Machine-learning estimates, not calculations

ML-predicted HSE06 gives vacancy-mediated Bi_C (V_C partner) in the -1 charge state in SiC [F-43m] (3C) a rate-limiting migration barrier of 5.3 eV.

ML-estimated r2SCAN predicts that Lu in interstitial configuration in charge state +3 in α-Al2O3 has a kinetic barrier to long-range diffusion of 3.92 eV.